Machine-learning estimates, not calculations

- LaB6(111) on ZnFe2O4(111): surrogate r2SCAN+rVV10 (remark: this method failed a lab check: work of separation) work of separation 1.6 J/m²